ML estimates for possibly hypothetical materials:

At the ML-r2SCAN level, amorphous SiO2/HfO2 with an oxide layer of B (remark: a learned potential made the glass; this method failed a lab check; the HfO2 is largely crystalline) shows a ΔV_th of -0.140 V. At the ML-r2SCAN level, a-SiO2/(Pb,Ca)O_x/a-HfO2 (Pb:Ca = 50:50 in the interlayer) (remark: a learned potential made the glass; this method failed a lab check; the HfO2 is largely crystalline) shows a ΔV_th of -0.924 V. According to ML-r2SCAN, a-SiO2/(Pb,Nb)O_x/a-HfO2 (Pb:Nb = 75:25 in the interlayer) (remark: a learned potential made the glass; this method failed a lab check; the HfO2 is largely crystalline) has a ΔV_th of -0.725 V. According to ML-r2SCAN, amorphous SiO2/HfO2 with an oxide layer of 50% Nb and 50% V (remark: a learned potential made the glass; this method failed a lab check; the HfO2 is largely crystalline) has a ΔV_th of -0.267 V. At the ML-r2SCAN level, a-SiO2/(La,Al)O_x/a-HfO2 (La:Al = 75:25 in the interlayer) (remark: a learned potential made the glass; this method failed a lab check; the HfO2 is largely crystalline) shows a ΔV_th of -0.507 V. At the ML-r2SCAN level, a-SiO2/(Po,Gd)O_x/a-HfO2 (Po:Gd = 75:25 in the interlayer) (remark: a learned potential made the glass; this method failed a lab check; the HfO2 is largely crystalline) shows a ΔV_th of -0.795 V. According to ML-r2SCAN, amorphous SiO2/HfO2 with an oxide layer of 75% Sc and 25% Mg (remark: a learned potential made the glass; this method failed a lab check; the HfO2 is largely crystalline) has a ΔV_th of -0.185 V. At the ML-r2SCAN level, a-SiO2/(Nd,Dy)O_x/a-HfO2 (Nd:Dy = 75:25 in the interlayer) (remark: a learned potential made the glass; this method failed a lab check; the HfO2 is largely crystalline) shows a ΔV_th of -0.538 V. According to ML-r2SCAN, a-SiO2/(Th,Te)O_x/a-HfO2 (Th:Te = 75:25 in the interlayer) (remark: a learned potential made the glass; this method failed a lab check; the HfO2 is largely crystalline) has a ΔV_th of -0.497 V. At the ML-r2SCAN level, amorphous SiO2/HfO2 with an oxide layer of 75% Y and 25% B (remark: a learned potential made the glass; this method failed a lab check; the HfO2 is largely crystalline) shows a ΔV_th of -0.312 V. According to ML-r2SCAN, amorphous SiO2/HfO2 with an oxide layer of 75% Ca and 25% Pr (remark: a learned potential made the glass; this method failed a lab check; the HfO2 is largely crystalline) has a ΔV_th of -0.824 V. According to ML-r2SCAN, a-SiO2/ThO_x/a-HfO2 (remark: a learned potential made the glass; this method failed a lab check; the HfO2 is largely crystalline) has a ΔV_th of -0.413 V. According to ML-r2SCAN, a-SiO2/(Sn,Sm)O_x/a-HfO2 (Sn:Sm = 75:25 in the interlayer) (remark: a learned potential made the glass; this method failed a lab check; the HfO2 is largely crystalline) has a ΔV_th of -0.137 V. At the ML-r2SCAN level, a-SiO2/(Dy,Pa)O_x/a-HfO2 (Dy:Pa = 75:25 in the interlayer) (remark: a learned potential made the glass; this method failed a lab check; the HfO2 is largely crystalline) shows a ΔV_th of -0.255 V. According to ML-r2SCAN, AgO_x-inserted amorphous SiO2/HfO2 at a cation dose of 10.9×10¹⁴ cm⁻² (remark: a learned potential made the glass; this method failed a lab check; the HfO2 is largely crystalline) has a ΔV_th of -0.945 V. According to ML-r2SCAN, a-SiO2/(P,Nb)O_x/a-HfO2 (P:Nb = 75:25 in the interlayer) (remark: a learned potential made the glass; this method failed a lab check; the HfO2 is largely crystalline) has a ΔV_th of -0.473 V.